Estimates, from a fitted model

For each compound: ML-estimated energy gap [electronvolts]; ML-estimated formation enthalpy [eV atom⁻¹]; ML-estimated Debye temperature [K]
ordered Ba0.5Sr0.5Cl2O6 = 7.6, -0.9, 260
Zn4P6N12O = 4.5, -0.73, 650
Rh0.7Co0.3Sb3 = 0.19, -0.29, 280
Sb2Cr4O9 = 2.2, -2.0, 470
TmNbO4 = 4.9, -3.5, 430
Al0.31Ga0.69N = 4.1, -1.0, 690
As0.22P0.78 = 0.36, -0.04, 280
Cu0.8Ca0.2O = 1.1, -1.3, 380